Approximate values from a learned model (not first-principles results):

| Compound | Method | Volumetric mass density [g/cc] |
|---|---|---|
| melt-quenched amorphous Si0.52Y0.33Ti0.15Ox | an ML model of a learned potential | 3.47 |